Surrogate-model predictions

beta-Ga2O3, defect pair of a Mg substitutional on Ga and a Ca substitutional on Ga (Mg_{Ga}–Ca_{Ga}) by ML-estimated DFT-HSE06 → binding energy for (Ca_{Ga}-Mg_{Ga})^{+} formed from Ca_{Ga}^{+} + Mg_{Ga}^{0} (positive means attraction) 0.72 eV
α-quartz GeO2, defect pair of a Sr substitutional on Ge and an Ag substitutional on Ge (Sr_{Ge}–Ag_{Ge}) by ML-DFT-HSE06 (remark: shallow levels aren't counted) → transition level ε(3-/2-) measured from the VBM 3.55 eV
fluorite-type CoSi2, vacancy-assisted diffusion of substitutional Nb on Si sites by estimated DFT-r2SCAN → migration barrier 2.11 eV
zinc blende Si0.5Ge0.5, defect pair of a Fe interstitial and a Se substitutional on Ge (Fe_{i}–Se_{Ge}), long-range-ordered alloy by estimated DFT-HSE06 (remark: shallow levels aren't counted) → transition level ε(0/+) measured from the VBM 0.65 eV
α-quartz SiO2 (No. 154), defect pair of a Fe interstitial and an As substitutional on Si (Fe_{i}–As_{Si}) by ML-DFT-HSE06 → binding energy for neutral pair from neutral constituents (positive means attraction) 2.34 eV
tetragonal HfSiO4 (No. 141), defect pair of a Se substitutional on O and a Fe substitutional on Si (Se_{O}–Fe_{Si}) by ML-estimated DFT-HSE06 (remark: shallow levels aren't counted) → transition level ε(2+/3+) measured from the VBM 0.74 eV
c-Si, defect pair of a Li interstitial and a H interstitial (Li_{i}–H_{i}) by estimated DFT-HSE06 → binding energy for (H_{i}-Li_{i})^{2+} formed from H_{i}^{+} + Li_{i}^{+} (positive means attraction) -0.31 eV
ZrSiO4 (I41/amd), Ca on Zr's site next to Sn on Zr's site by ML-estimated DFT-HSE06 (remark: shallow levels aren't counted) → transition level ε(4-/2-) measured from the VBM 5.61 eV
rutile SnO$_{2}$, complex of Ga substituting for Sn and Re substituting for Sn by surrogate DFT-HSE06 (remark: shallow levels aren't counted) → transition level ε(+/2+) measured from the VBM 2.09 eV
monoclinic HfO2 (P21/c), As on Hf's site next to interstitial Cu by estimated DFT-HSE06 → binding energy for neutral pair from neutral constituents (positive means attraction) 3.02 eV
monoclinic ZrO2 (No. 14), defect pair of an O self-interstitial and an Al substitutional on Zr (O_{i}–Al_{Zr}) by surrogate DFT-HSE06 (remark: shallow levels aren't counted) → transition level ε(-/0) measured from the VBM 1.52 eV
cubic ZnTe (No. 216), defect pair of a Zn-site vacancy and a Hf substitutional on Zn (V_{Zn}–Hf_{Zn}) by ML-DFT-HSE06 → binding energy for neutral pair from neutral constituents (positive means attraction) 3.53 eV
ZB InP, defect pair of an In-site vacancy and a Sb substitutional on In (V_{In}–Sb_{In}) by ML-DFT-HSE06 → binding energy for (Sb_{In}-V_{In})^{+} formed from Sb_{In}^{2+} + V_{In}^{-} (positive means attraction) 0.94 eV
bromellite (BeO), defect pair of a Fe interstitial and a Zr substitutional on Be (Fe_{i}–Zr_{Be}) by surrogate DFT-HSE06 (remark: shallow levels aren't counted) → transition level ε(0/+) measured from the VBM 6.12 eV
wurtzite ZnO, defect pair of a Zn self-interstitial and a H interstitial (Zn_{i}–H_{i}) by ML-predicted DFT-HSE06 (remark: shallow levels aren't counted) → transition level ε(+/3+) measured from the VBM 2.21 eV
sinoite (Si2N2O), defect pair of a Na substitutional on Si and a B substitutional on Si (Na_{Si}–B_{Si}) by surrogate DFT-HSE06 (remark: shallow levels aren't counted) → transition level ε(0/+) measured from the VBM 0.65 eV
cubic CaF2 (No. 225), defect pair of a Cl interstitial and a Sn substitutional on Ca (Cl_{i}–Sn_{Ca}) by surrogate DFT-HSE06 → binding energy for neutral pair from neutral constituents (positive means attraction) 1.81 eV
cubic BAs (No. 216), defect pair of a Ni substitutional on B and an In substitutional on B (Ni_{B}–In_{B}) by surrogate DFT-HSE06 → binding energy for (In_{B}-Ni_{B})^{-} formed from In_{B}^{0} + Ni_{B}^{-} (positive means attraction) -0.03 eV
beta-Si3N4, defect pair of a H interstitial and a Be interstitial (H_{i}–Be_{i}) by estimated DFT-HSE06 (remark: shallow levels aren't counted) → transition level ε(-/+) measured from the VBM 4.48 eV
fcc Pt, vacancy-assisted diffusion of substitutional Ge on Pt sites by estimated DFT-r2SCAN → migration barrier 1 eV
monoclinic ordered Hf0.5Zr0.5O2 (No. 7), defect pair of a Re substitutional on Hf and a K substitutional on Zr (Re_{Hf}–K_{Zr}), long-range-ordered alloy by estimated DFT-HSE06 → binding energy for (K_{Zr}-Re_{Hf})^{6-} formed from K_{Zr}^{3-} + Re_{Hf}^{3-} (positive means attraction) -0.86 eV
zinc blende AlAs, defect pair of a Cu interstitial and an As-on-Al antisite defect (Cu_{i}–As_{Al}) by ML-estimated DFT-HSE06 (remark: shallow levels aren't counted) → transition level ε(-/0) measured from the VBM 1.8 eV
wurtzite AlN (No. 186), defect pair of an Al self-interstitial and a Ca substitutional on Al (Al_{i}–Ca_{Al}) by ML-estimated DFT-HSE06 → binding energy for (Ca_{Al}-Al_{i})^{2-} formed from Ca_{Al}^{-} + Al_{i}^{-} (positive means attraction) 0.25 eV
In2O3 (Ia-3), C migration by the interstitial mechanism, bixbyite, charge +4 by surrogate DFT-HSE06 → migration barrier 1.79 eV